| Crystal | Space group | Functional | E$_{f}$ [eV atom⁻¹] |
|---|---|---|---|
| monoclinic Cu$_{2}$SnTe$_{3}$ | No. 9 | ML-r²SCAN+rVV10 | -0.15 |